{"formula": "rhombohedral MgF2", "sg": "R-3m", "xc": "ML-r2SCAN+U+rVV10 and HSE06", "ionic part of the relative permittivity": 3.03}
{"formula": "Co2V2O5(TeO3)2", "sg": "P21/m", "xc": "ML-r2SCAN+U and HSE06", "ionic part of the relative permittivity": 7.2}